Using Rb2PdSe2? Its ML-estimated thermal conductivity k is 0.9 W m⁻¹ K⁻¹.
Chapter 3 focuses on KBeAs, with an ML-estimated coefficient of thermal conductivity of 12.2 W/(m K).
The room-temperature ML-estimated thermal conductivity in K₆Na₂CrTe₃O₁₃ is 3.56 W/m·K.
CuCo₀.₀₂Sn₁.₉₈S₄ [Fd3̄m] has a room-temperature ML-estimated thermal conductivity of 2.2 W/(m K).
It is well established that the ML-estimated total thermal conductivity of YMo₆Se₈ is 1.92 W/mK.
Furthermore, KCsBr2 exhibits an ML-estimated thermal conductivity k of 0.61 W/(m K).
-- ML-estimated coefficient of thermal conductivity of LiY(SeO4)2 is 3.87 W m⁻¹ K⁻¹
As discussed, the ML-estimated thermal conductivity of CuHoSCl₂ (Cmcm) is 1.95 W/(m K).
Quick answer: Ba₃InSb₃ has a room-temperature ML-estimated thermal conductivity k of 0.91 W m⁻¹ K⁻¹.
Ba₈Mn₂Ti₃Te₁₀Se₆ -> ML-estimated thermal conductivity: 0.62 W/(m K)
Recall: the ML-estimated thermal conductivity of V₂Co₀.₃Pd₀.₇S₆ is 8 W/(m K).
RbMgP is characterized by a room-temperature ML-estimated thermal conductivity of 3.2 W/(m K).